Learned estimates of DFT results for possibly hypothetical materials.

Crystal  Symmetry  System  Theory  Result
Ba$_{15}$CaO$_4$F$_{24}$  No. 8  T = 300 K  ML-DFT (r2SCAN)  κ$_{lat}$ without phonon-isotope scattering 1.82 W/(m·K)
CaSrZr$_2$O$_6$  No. 26  temperature: 300  ML-DFT (r2SCAN)  average lattice thermal conductivity κ$_L$ at 300 K without isotope scattering (Boltzmann transport equation, r2SCAN) 2.96 W/(m·K)
MgCd$_4$Te$_5$  No. 8  temperature: 300  ML-DFT (r2SCAN)  average lattice thermal conductivity κ$_L$ at 300 K without isotope scattering (Boltzmann transport equation, r2SCAN) 4.0 W/(m·K)
Ba$_6$Sr$_5$O$_{15}$  No. 155  T = 300 K  ML-r²SCAN+U  κ$_{lat}$ without phonon-isotope scattering 1.26 W/(m·K)
CsBrGeSe$_3$  No. 103  temperature: 300  ML-DFT (r2SCAN)  average lattice thermal conductivity κ$_L$ at 300 K without isotope scattering (Boltzmann transport equation, r2SCAN) 0.314 W/(m·K)
PrO(NO$_3$)  No. 190  T = 300 K  ML-DFT (r2SCAN)  κ$_{lat}$ without phonon-isotope scattering 2.73 W/(m·K)
KMoO$_3$(IO$_3$)  No. 14  T = 300 K  ML-DFT (r2SCAN)  κ$_{lat}$ without phonon-isotope scattering 1.12 W/(m·K)
Ra2InF7  P21/c  at 300 K  ML-DFT (r2SCAN)  κ$_{lat}$ without phonon-isotope scattering 0.99 W/(m·K)
La$_4$N$_2$Te$_3$  No. 12  T = 300 K  ML-r²SCAN+rVV10  κ$_{lat}$ without phonon-isotope scattering 2.47 W/(m·K)
wurtz-stannite AgCd$_2$GaS$_4$  -  T = 300 K  ML-r²SCAN+rVV10  κ$_{lat}$ without phonon-isotope scattering 1.74 W/(m·K)
Na$_2$Mg$_3$Cl$_8$  No. 12  T = 300 K  ML-r²SCAN+rVV10  κ$_{lat}$ without phonon-isotope scattering 2.00 W/(m·K)
Ba$_2$ScInO$_5$  No. 36  T = 300 K  ML-r²SCAN+rVV10  κ$_{lat}$ without phonon-isotope scattering 3.3 W/(m·K)
La$_2$CrAgSe$_5$  No. 51  T = 300 K  ML-DFT (r2SCAN)  κ$_{lat}$ without phonon-isotope scattering 1.10 W/(m·K)
C$_{12}$H$_{21}$NO  No. 4  T = 300 K  ML-DFT (r2SCAN)  κ$_{lat}$ without phonon-isotope scattering 1.43 W/(m·K)
Cs$_4$Sn$_2$SeS$_3$  No. 198  T = 300 K  ML-r²SCAN+rVV10  κ$_{lat}$ without phonon-isotope scattering 0.262 W/(m·K)
L21 Ru$_2$CrSi  -  temperature: 300  ML-DFT (r2SCAN)  average lattice thermal conductivity κ$_L$ at 300 K without isotope scattering (Boltzmann transport equation, r2SCAN) 41 W/(m·K)
Mg$_4$Si$_7$O$_{18}$  No. 66  -  ML-DFT (r2SCAN)  average lattice thermal conductivity κ$_L$ at 300 K without isotope scattering (Boltzmann transport equation, r2SCAN) 4.5 W/(m·K)
Mn$_4$FeO$_8$  No. 12  T = 300 K  ML-r²SCAN+U  κ$_{lat}$ without phonon-isotope scattering 9.8 W/(m·K)
MgC$_2$O$_4$ (anhydrous magnesium oxalate)  No. 44  -  ML-DFT (r2SCAN)  average lattice thermal conductivity κ$_L$ at 300 K without isotope scattering (Boltzmann transport equation, r2SCAN) 8.1 W/(m·K)
Ag$_2$ZnSiSeS$_3$  No. 8  -  ML-DFT (r2SCAN)  average lattice thermal conductivity κ$_L$ at 300 K without isotope scattering (Boltzmann transport equation, r2SCAN) 0.90 W/(m·K)
Cs2RbInBiIr  Ima2  temperature: 300  ML-r²SCAN+rVV10  average lattice thermal conductivity κ$_L$ at 300 K without isotope scattering (Boltzmann transport equation, r2SCAN) 0.38 W/(m·K)
Hg2MgTe3  Cc  -  ML-r²SCAN+rVV10  average lattice thermal conductivity κ$_L$ at 300 K without isotope scattering (Boltzmann transport equation, r2SCAN) 0.47 W/(m·K)
Sr$_3$MgMnN$_4$  No. 52  -  ML-DFT (r2SCAN)  average lattice thermal conductivity κ$_L$ at 300 K without isotope scattering (Boltzmann transport equation, r2SCAN) 3.7 W/(m·K)
Ba4Nb3Ni3Rh3O17  P-3m1  at 300 K  ML-DFT (r2SCAN)  κ$_{lat}$ without phonon-isotope scattering 3.4 W/(m·K)